Machine-learning estimates for possibly hypothetical materials (not simulated directly)

Compound & Functional & Remark & ΔEf [eV/atom] \\
\hline
Y0.55Ta0.39Si0.06Ox glass & ML-DFT-r2SCAN & a learned potential made the glass & -3.35 \\
Si0.91In0.09Ox glass & ML-DFT-r2SCAN & a learned potential made the glass & -2.84 \\
amorphous Mg65Si26Sr9 oxynitride with 6% N & ML-DFT-r2SCAN & a learned potential made the glass & -2.81 \\
aluminum silicon scandium oxynitride glass (Al0.55Si0.37Sc0.08O0.896N0.526) & ML-DFT-r2SCAN & a learned potential made the glass & -2.34 \\
Ge0.93Mg0.07Ox glass & ML-DFT-r2SCAN & a learned potential made the glass & -2.14 \\
Si0.52Al0.4Ti0.08Ox glass & ML-DFT-r2SCAN & a learned potential made the glass & -3.00 \\
S0.43Se0.3Sb0.27 glass & ML-r2SCAN+D3 & a learned potential made the glass & -0.07 \\
amorphous Sb10Ti7Se42Te41 & ML-r2SCAN+D3 & a learned potential made the glass & -0.07 \\
amorphous Si46Y35Al19 oxynitride with 16% N & ML-DFT-r2SCAN & a learned potential made the glass & -2.95 \\
amorphous Si20As15Sb20Te36S9 & ML-r2SCAN+D3 & a learned potential made the glass & -0.02 \\
Ge0.51Se0.49 glass & ML-r2SCAN+D3 & a learned potential made the glass & -0.14 \\
silicon strontium tantalum titanium oxynitride glass (Si0.69Sr0.16Ta0.09Ti0.06O1.302N0.389) & ML-DFT-r2SCAN & a learned potential made the glass & -2.53 \\